Rough figures, taken from calculations and perturbed at random

| compound | space group | system | method | remark | result |
|---|---|---|---|---|---|
| ferroelectric orthorhombic HfO2 | - | O vacancy | approximate HSE06 | - | transition level above valence band (+2/+1) 3.84 eV |
| hexagonal BN | - | N replacing a B atom | approximate HSE06 | N_B(+2) may not be converged | transition level above valence band (+2/+1) 0.41 eV |
| rutile TiO2 | - | Nb_Ti substitutional defect immediately neighbouring a single F atom replacing O | approximate HSE06 | sensitive to the host's soft mode | transition level above valence band (+1/0) 3.94 eV |
| Si-I | - | In on Si's site next to interstitial C | approximate HSE06 | - | 0/-1 ionization level above the VBM -0.04 eV |
| theta-Al2O3 | - | N atom occupying an O site | approximate HSE06 | - | position of the +3/+2 level above the VBM 0.29 eV |
| beta-Ga2O3 | C2/m | Sn on Ga's site next to interstitial O | approximate HSE06 | Sn_Ga–O_i(+1) is lower with its parts further apart | thermodynamic +1/-1 level above the valence band 2.62 eV |
| B4 ZnO | - | 1NN complex of Na substituting for Zn with an empty Zn lattice site | approximate HSE06 | - | ε(-2/-3) − E_V 1.48 eV |
| α-quartz SiO2 | - | nearest-neighbor pair of a Cu interstitial and a Mg_Si substitution | approximate HSE06 | Mg_Si–Cu_i(0) can rearrange into a lower defect; Mg_Si–Cu_i can rearrange into a lower defect | transition level above valence band (0/-1) 4.19 eV |
| orthorhombic Si2N2O | - | nearest-neighbor pair of N on the O site and C at a N site | approximate HSE06 | - | +1/0 level relative to the VBM 1.13 eV |
| Hf0.5Zr0.5O2 in hafnia's polar orthorhombic form, with Hf and Zr in alternate (001) planes | - | Mg on Hf's site next to Ta on Hf's site | approximate HSE06 | - | -1/-2 ionization level above the VBM 4.63 eV |
| alpha-SnO | P4/nmm | Sn vacancy adjacent to one N atom in place of a host O atom | approximate HSE06 | - | -1/-3 thermodynamic level (from VBM) -0.12 eV |
| diamond-cubic Ge | Fd-3m | Si on the Ge sublattice immediately neighbouring a vacancy left by a missing Ge atom | approximate HSE06 | Si_Ge–v_Ge(-4) is lower with its parts further apart; at or just beyond a band edge in HSE06 | -3/-4 ionization level above the VBM 0.85 eV |
| wurtzite GaN | - | single N interstitial in the first coordination shell of N at an interstitial site | approximate HSE06 | - | transition level above valence band (+2/+1) 2.1 eV |
| cubic Sc2O3 | Ia-3 | Al_Sc-F_O pair | approximate HSE06 | - | transition level above valence band (+1/0) 4.84 eV |
| crystalline InGaZnO4, with Ga and Zn ordered in rows | - | substitutional Zn on the Ga sublattice beside substitutional Si on the Ga sublattice | approximate HSE06 | - | energy of the +1/0 transition above the valence band top 0.27 eV |